Ca3MgGe4Sb6As2 [C2] by ML-r2SCAN => distance to the next valence band 0.294 eV
Nb8Ni2Ir5Ru5 [R3m] by ML-r2SCAN => colour CIELAB (L*) 81.4